Estimated by a model fitted to DFT

{"compound": "Al (111) on CeO₂ (111)", "method": "surrogate r2SCAN+rVV10", "remark": "this method failed a lab check: a work of adhesion's change between two substrates", "interfacial work of separation [J/m^2]": 1.8}
{"compound": "Sr(111) on SiO2(110) (rutile structure)", "method": "surrogate r2SCAN+rVV10", "remark": "this method failed a lab check: a work of adhesion's change between two substrates", "interfacial work of separation [J/m^2]": 1.2}
{"compound": "Cmcm CaAg(010) on Fd-3m ScNi2(110)", "method": "surrogate r2SCAN+rVV10", "interfacial work of separation [J/m^2]": 2.1}
{"compound": "P4̄2₁c Pd₄S (100)/Pm3̄m ZrRh₃ (110) junction", "method": "surrogate r2SCAN+rVV10", "interfacial work of separation [J/m^2]": 4}
{"compound": "Ag (001) on WB (110)", "method": "surrogate r2SCAN+rVV10", "remark": "this method has passed no lab check, and failed one on pairs that react", "interfacial work of separation [J/m^2]": 2.2}
{"compound": "I4/m Ba₂CaWO₆ (110)/P6₃/mmc Na₃P (0001) junction", "method": "surrogate r2SCAN+rVV10", "interfacial work of separation [J/m^2]": 1}
{"compound": "C2/c BiVO₄ (111̄)/R3̄ CaSnO₃ (0001) junction", "method": "surrogate r2SCAN+rVV10", "interfacial work of separation [J/m^2]": 0.8}
{"compound": "Fd3̄m HfW₂ (110)/Fd3̄m YIr₂ (110) junction", "method": "surrogate r2SCAN+rVV10", "interfacial work of separation [J/m^2]": 6.3}
{"compound": "P21212 Pd7Se4(010) on Pm-3m YZn(100)", "method": "surrogate r2SCAN+rVV10", "interfacial work of separation [J/m^2]": 3.8}
{"compound": "I4/m Ta4N5(100) on P-4m2 InGaSb2(001) [zincblende (100)]", "method": "surrogate r2SCAN+rVV10", "remark": "this method failed a lab check: work of separation", "interfacial work of separation [J/m^2]": 1.6}
{"compound": "P63/mmc ZrNi3(10-10) on Pmmn Cu3Al(021)", "method": "surrogate r2SCAN+rVV10", "interfacial work of separation [J/m^2]": 4.2}
{"compound": "P6₃/mmc Ti₂GaC (0001)/P2₁/c Co₂Al₉ (001) junction", "method": "surrogate r2SCAN+rVV10", "interfacial work of separation [J/m^2]": 4.3}
{"compound": "P6̄m2 ZrTe (101̄1)/Cmcm InI (010) junction", "method": "surrogate r2SCAN+rVV10", "remark": "this method failed a lab check: work of separation", "interfacial work of separation [J/m^2]": 1}
{"compound": "Cmcm ScGe (111)/I4̄2d CuAlS₂ (110) junction", "method": "surrogate r2SCAN+rVV10", "remark": "this method failed a lab check: work of separation", "interfacial work of separation [J/m^2]": 1.2}
{"compound": "Fm-3m Ni(110) on P41212 SiO2(101)", "method": "surrogate r2SCAN+rVV10", "remark": "this method failed a lab check: work of separation", "interfacial work of separation [J/m^2]": 2.2}
{"compound": "Pm-3m ScPt3(111) on I41/amd YSi2(001)", "method": "surrogate r2SCAN+rVV10", "interfacial work of separation [J/m^2]": 3.2}
{"compound": "C2/m NbTe₂ (201̄)/R3̄ MgPSe₃ (0001) junction", "method": "surrogate r2SCAN+rVV10", "remark": "this method failed a lab check: work of separation", "interfacial work of separation [J/m^2]": 0.3}
{"compound": "I4/mmm In (101)/I4/mcm Zr₂Ni (101) junction", "method": "surrogate r2SCAN+rVV10", "interfacial work of separation [J/m^2]": 2.6}
{"compound": "I4/mcm Mo₂B (211)/Pnma LaAsTe (001) junction", "method": "surrogate r2SCAN+rVV10", "remark": "this method failed a lab check: work of separation", "interfacial work of separation [J/m^2]": 2.1}
{"compound": "Pnma HfSi(110) on R-3m TlErS2(0001)", "method": "surrogate r2SCAN+rVV10", "remark": "this method failed a lab check: work of separation", "interfacial work of separation [J/m^2]": 0.8}
{"compound": "Im3̄m Mo (111)/P6₃/mmc WB₂ (0001) junction", "method": "surrogate r2SCAN+rVV10", "interfacial work of separation [J/m^2]": 4.9}
{"compound": "Fm3̄m BaF₂ (110)/C2/m Zn₂V₂O₇ (021) junction", "method": "surrogate r2SCAN+rVV10", "interfacial work of separation [J/m^2]": 0.2}
{"compound": "P4/mmm CoPt (100)/P6̄m2 MoC (101̄1) junction", "method": "surrogate r2SCAN+rVV10", "interfacial work of separation [J/m^2]": 4.1}
{"compound": "I4₁/amd HfSiO₄ (101)/P6₃mc BeO (101̄0) junction", "method": "surrogate r2SCAN+rVV10", "interfacial work of separation [J/m^2]": 1.1}